Learned estimates of DFT results for materials that may not exist:

With ML-r²SCAN, we obtain for amorphous W₀.₅₇La₀.₂₄Zn₀.₁₉O₂.₂₆ (remark: a learned potential made the glass) a static dielectric constant ε_0 of 13.1.

With ML-r²SCAN, we obtain for Ru₃Al on amorphous ZrO₂, with 2 interfacial O atoms per nm² (remark: a learned potential made the glass) a work of separation with slabs frozen at the interface geometry of 2.55 J m-2.

Calculations on a PdTe₂ contact to monolayer SnSe with ML-r2SCAN+rVV10 with HSE06 band edges (remark: this method failed a lab check) yield an n-type Schottky barrier of 1.09 eV.

Calculations on HfMn2C2 in P63cm with ML-r²SCAN yield a modulus of rigidity of 124 GPa.

Calculations on In₂Si₂O₇ (110) with a NbC (100) overlayer with ML-r2SCAN+rVV10 (remark: this method failed a lab check) yield a work of separation of 1.40 J m-2.

Calculations on tetragonal Fe₂SiNi₃Os in I4̄2m with ML-r2SCAN+rVV10 yield a modulus of rigidity of 86 GPa.

Calculations on orthorhombic Li₁₄Ag₄GeTe₄Br₆O₄ in Pmm2 with ML-HSE06 yield an estimated band-gap energy of 1.83 eV.

Calculations on monoclinic GaIn₁₈As₅S₃₆ in Pm with ML-HSEsol yield an estimated band-gap energy of 1.79 eV.

With ML-HSE06+SOC, we obtain for the Ge/SiGe (Ge content 3.125%) heterojunction, (001) orientation, at the in-plane lattice constant of AlAs (remark: this method failed a lab check) a conduction-band edge of Si₀.₉₆₈₇₅Ge₀.₀₃₁₂₅ above that of Ge of -0.65 eV.

Calculations on P63/mmc V2AlC(0001) on Fd-3m Gd2Ti2O7(110) with ML-r2SCAN+rVV10 with HSE06 band edges (remark: this method failed a lab check; 4f levels left out) yield an n-type Schottky barrier of 0.63 eV.

Calculations on tetragonal KTi₄Nb₁₄Re₁₆Bi₄ in P4/mmm with ML-r²SCAN yield an estimated band-gap energy of 0.00 eV.

Calculations on a Zn (0001) contact to monolayer phosphorene with ML-r2SCAN+rVV10 yield an unrelaxed interfacial cleavage energy of 0.55 J m-2.

With ML-r2SCAN+rVV10, we obtain for the (01-18) surface of Lu4GeS3 in R-3m an electron work function of 3.02 eV.

Calculations on amorphous Al66Ba26Ti8 oxide with ML-r2SCAN with HSE06's shift (remark: a learned potential made the glass; this method failed a lab check) yield an estimated optical band gap (Tauc) of 4.83 eV.

With ML-r2SCAN with HSE06's shift, we obtain for amorphous As21Ge14Se65 (remark: a learned potential made the glass; this method failed a lab check) an estimated optical band gap (Tauc) of 1.72 eV.

With ML-r²SCAN, we obtain for a (2 5 1)-oriented surface of orthorhombic Y₂Co₃Si₅ in Ibam a surface energy γ of 1.70 J m-2.

With ML-r²SCAN, we obtain for Ag5ZnAl2 in Pbam a plasma energy of 7.56 eV.

Calculations on a (112̄2)-oriented surface of hexagonal ThAl₃ in P6₃/mmc with ML-r²SCAN yield an electron work function of 3.81 eV.

Calculations on triclinic C₁₆H₁₂N₂S in P1̄ with ML-r²SCAN (remark: without LO-TO splitting) yield a highest Γ-point phonon frequency of 3171 cm⁻¹.

Calculations on KLuS₂ (101̄4) with a LiF (100) overlayer, lattice match 3 with ML-r2SCAN+rVV10 (remark: this method failed a lab check) yield a work of separation of 0.42 J m-2.

With an ML model of the study of adsorption in HSE06+D4 (starting from r2SCAN's structures), we obtain for the (0001) surface of Ti5GaGe3 in P63/mcm a C* adsorption energy ΔE_ads (hybrid DFT, HSE06+D4) of 1.22 eV.

Calculations on cubic HoTi₂ in Fd3̄m with ML-r²SCAN (remark: 4f levels left out) yield an estimated band-gap energy of 0.00 eV.

With ML-r2SCAN+rVV10, we obtain for orthorhombic TaF₅ in Pnma an electron effective mass m* of 5.2 m₀.

Calculations on the InGaAs (In content 50%)/ZnSTe (Te content 68.75%) heterojunction, (001) orientation, at the in-plane lattice constant of GaSb with ML-HSE06+SOC (remark: this method failed a lab check) yield a conduction-band edge of ZnS₀.₃₁₂₅Te₀.₆₈₇₅ above that of In₀.₅Ga₀.₅As of 0.98 eV.

With ML-r²SCAN, we obtain for hexagonal LuTa₃O₆ in P6₃22 (temperature: 300) a κ_L (avg., isotopically pure, 300 K, r2SCAN-BTE) of 28.2 W m-1 K-1.

Calculations on tetragonal SiAuZn₂ in P4/mbm with ML-r²SCAN yield an estimated band-gap energy of 0.00 eV.

With ML-HSE06, we obtain for bonattite (CuSO₄·3H₂O) an estimated band-gap energy of 4.40 eV.

Calculations on RhGe on diamond(001) with ML-r²SCAN yield an interfacial energy of 4.25 J m-2.

Calculations on β-Ga₂O₃ (001) with a VPt overlayer with ML-r²SCAN yield an interfacial energy of 0.59 J m-2.

Calculations on CuTe2F9 in P321 (at 300 K) with ML-r²SCAN yield a lattice thermal conductivity without isotope scattering of 0.75 W m-1 K-1.

Calculations on the (20-1) surface of In2S5 in C2/m with ML-r2SCAN+rVV10 yield a valence band maximum below the vacuum level of 5.93 eV.

Calculations on Seᵢ in orthorhombic ZnBeSe₂ in Pna2₁ (in the growth that favours it most) with ML-r2SCAN with HSE06 band edges (remark: further charges may be stable) yield a defect formation energy E^f for a mid-gap Fermi level of 2.90 eV.